Formula & Theory & Remark & eWF [eV] \\
\hline
LuRu gate electrode on a-Al2O3 & ML-r2SCAN meta-GGA & a learned potential made the glass; this method failed a lab check & 3.51 \\
Rh3Ti on amorphous HfO2 & ML-r2SCAN meta-GGA & a learned potential made the glass; this method failed a lab check & 4.39 \\
NiTi gate electrode on a-SiO2 & ML-r2SCAN meta-GGA & a learned potential made the glass; this method failed a lab check & 3.87 \\
Zr3Cd gate electrode on a-Al2O3 & ML-r2SCAN meta-GGA & a learned potential made the glass; this method failed a lab check & 3.69 \\
ReZr gate electrode on a-HfO2, interfacial oxygen 4.5 nm⁻² & ML-r2SCAN meta-GGA & a learned potential made the glass; this method failed a lab check & 3.67 \\
crystalline Ti3MoC4 gate electrode on a-HfSiO4 & ML-r2SCAN meta-GGA & a learned potential made the glass; this method failed a lab check & 4.54 \\
Zr3W on amorphous HfO2 & ML-r2SCAN meta-GGA & a learned potential made the glass; this method failed a lab check & 3.51 \\
LuSi gate electrode on a-ZrO2 & ML-r2SCAN meta-GGA & a learned potential made the glass; this method failed a lab check & 3.64 \\
Os3Co on amorphous HfO2 & ML-r2SCAN meta-GGA & a learned potential made the glass; this method failed a lab check & 4.42 \\
crystalline Hf3TiN4 gate electrode on a-SiO2 & ML-r2SCAN meta-GGA & a learned potential made the glass; this method failed a lab check & 4.75 \\
crystalline W3MoN4 gate electrode on a-HfO2 & ML-r2SCAN meta-GGA & a learned potential made the glass; this method failed a lab check & 4.78 \\
SiIr gate electrode on a-Al2O3 & ML-r2SCAN meta-GGA & a learned potential made the glass; this method failed a lab check & 4.36 \\
Ca3Pt gate electrode on a-ZrO2 & ML-r2SCAN meta-GGA & a learned potential made the glass; this method failed a lab check & 3.55 \\
crystalline Ag3Ti gate electrode on a-ZrO2 & ML-r2SCAN meta-GGA & a learned potential made the glass; this method failed a lab check & 3.83 \\
V3Al on amorphous HfSiO4 & ML-r2SCAN meta-GGA & a learned potential made the glass; this method failed a lab check & 4.05 \\
AlSi on amorphous HfO2 & ML-r2SCAN meta-GGA & a learned potential made the glass; this method failed a lab check & 3.45 \\